* Zn2OS (C222), (031) surface, from the bulk band edges: ML-r2SCAN+U VBM depth below vacuum 6.26 eV
* Sc2Ti3MnSeO13 (Pm), (100) surface, from the bulk band edges: ML-r2SCAN+U VBM depth below vacuum 6.19 eV
* Nd3ScO6 (Cmc2_1), (010) surface, from the bulk band edges: ML-HSE06 hybrid DFT (remark: 4f levels left out) VBM depth below vacuum 6.97 eV
* MgGa2Se4 (Pbam), (011) surface, from the bulk band edges: ML-HSE06 hybrid DFT VBM depth below vacuum 6.40 eV
* Cs2AuBi (P3), (10-10) surface, from the bulk band edges: ML-r2SCAN meta-GGA VBM depth below vacuum 2.00 eV
* MnPm2O4 (P42/mbc), (100) surface, from the bulk band edges: ML-r2SCAN+U (remark: 4f levels left out) VBM depth below vacuum 4.05 eV
* chalcopyrite MgGeP2, (110) surface, from the bulk band edges: ML-r2SCAN meta-GGA VBM depth below vacuum 5.48 eV
* PbSbO(PO4) (P-1), (10-1) surface, from the bulk band edges: ML-r2SCAN meta-GGA VBM depth below vacuum 5.85 eV
* Li2CdSiSe4 (Pmn21), (010) surface, from the bulk band edges: ML-r2SCAN meta-GGA VBM depth below vacuum 5.88 eV
* TiO2 (Pbca), (100) surface, from the bulk band edges: ML-HSE06 hybrid DFT VBM depth below vacuum 8.56 eV
* LiNa2ScO3 (Pnma), (100) surface, from the bulk band edges: ML-r2SCAN+U VBM depth below vacuum 4.10 eV
* Ca2LaTaO6 (Pc), (010) surface, from the bulk band edges: ML-r2SCAN meta-GGA VBM depth below vacuum 6.33 eV
* Sr6BiGa(BO3)6 (R-3), (3-2-12) surface, from the bulk band edges: ML-HSE06 hybrid DFT VBM depth below vacuum 6.58 eV
* Ni3ZrO5 (P3), (11-20) surface, from the bulk band edges: ML-r2SCAN+U VBM depth below vacuum 6.08 eV
* CsSr4YAs4 (C2/m), (11-2) surface, from the bulk band edges: ML-r2SCAN meta-GGA VBM depth below vacuum 3.09 eV
* K4I2O9 (P6_3/mmc), (11-20) surface, from the bulk band edges: ML-r2SCAN meta-GGA VBM depth below vacuum 5.40 eV
* Ni2MgSnSe2S2 (C2), (30-1) surface, from the bulk band edges: ML-r2SCAN meta-GGA VBM depth below vacuum 5.33 eV
* Rb3NbSe4 (Pnma), (100) surface, from the bulk band edges: ML-HSE06 hybrid DFT VBM depth below vacuum 4.96 eV
* Fe2Ti2O7 (P-1), (010) surface, from the bulk band edges: ML-r2SCAN+U VBM depth below vacuum 7.07 eV
* Ag2ZnAl2S5 (Cm), (20-1) surface, from the bulk band edges: ML-r2SCAN meta-GGA VBM depth below vacuum 5.74 eV
* Mn3(SeO3)4 (P-1), (001) surface, from the bulk band edges: ML-r2SCAN+U VBM depth below vacuum 5.77 eV
* C6O2F4 (P2_1/c), (10-2) surface, from the bulk band edges: ML-HSE06 hybrid DFT VBM depth below vacuum 7.31 eV
* RbBePO4 (Pna2_1), (031) surface, from the bulk band edges: ML-HSE06 hybrid DFT VBM depth below vacuum 7.60 eV
* SrV2O6 (Pnma), (011) surface, from the bulk band edges: ML-HSE06 hybrid DFT VBM depth below vacuum 8.35 eV
* NaLuP2S6 (P-1), (101) surface, from the bulk band edges: ML-HSE06 hybrid DFT VBM depth below vacuum 6.54 eV
* CaCo2O4 (Fd-3m), (311) surface, from the bulk band edges: ML-r2SCAN meta-GGA VBM depth below vacuum 4.76 eV
* BeCN2 (R-3m), (11-20) surface, from the bulk band edges: ML-r2SCAN meta-GGA VBM depth below vacuum 6.09 eV
* BaCr2(P2O7)2 (Cm), (22-3) surface, from the bulk band edges: ML-HSE06 hybrid DFT VBM depth below vacuum 8.39 eV
* ZnIn2Te4 (P-42m), (112) surface, from the bulk band edges: ML-HSE06 hybrid DFT VBM depth below vacuum 5.75 eV
* HgTiO3 (R3c), (10-11) surface, from the bulk band edges: ML-r2SCAN meta-GGA VBM depth below vacuum 6.65 eV
* CoSbS (P2_1/c), (010) surface, from the bulk band edges: ML-r2SCAN meta-GGA VBM depth below vacuum 5.13 eV
* CsK2VSe4 (Pnma), (101) surface, from the bulk band edges: ML-HSE06 hybrid DFT VBM depth below vacuum 4.95 eV